Machine-learning estimates, not calculations

the lithiophosphate-type Li3PO4(110)–Cu(111) interface was studied in ML-r²SCAN+rVV10 (remark: this method failed a lab check: a work of adhesion's change between two substrates), where its work of interfacial separation per unit area equals 0.55 J m⁻².
Within ML-r²SCAN+rVV10, P-6m2 WC(11-20) on Pnma Sr3SiO(100) (remark: this method failed a lab check: work of separation) is found to have an interface separation energy of 1.93 J m⁻².
Within ML-r²SCAN+rVV10, the CaO(100) (Fm-3m)/SrIn2O4(001) (Pnma) interface is found to have an interface separation energy of 1.26 J m⁻².
the Dy(0001) (P6_3/mmc)/Pt2Si3(0001) (P6_3/mmc) interface was studied in ML-r²SCAN+rVV10, where its interface separation energy equals 3.61 J m⁻².
Within ML-r²SCAN+rVV10, the Hf5Ge3(0001) (P6_3/mcm)/RuGa2(001) (Fddd) interface (remark: this method failed a lab check: work of separation) is found to have an interface separation energy of 2.99 J m⁻².
the ScSi(001) (Cmcm)/BaS3(001) (P-42_1m) interface was studied in ML-r²SCAN+rVV10 (remark: this method failed a lab check: work of separation), where its interface separation energy equals 2.31 J m⁻².
Within ML-r²SCAN+rVV10, the LaCuO3(10-14) (R-3c)/Ra(110) (Im-3m) interface is found to have an interface separation energy of 3.28 J m⁻².
Within ML-r²SCAN+rVV10, the B-ended aluminium diboride-type TiB2(0001)–CuZn(110) interface (remark: this method has passed no lab check, and failed one on pairs that react) is found to have a work of interfacial separation per unit area of 3.68 J m⁻².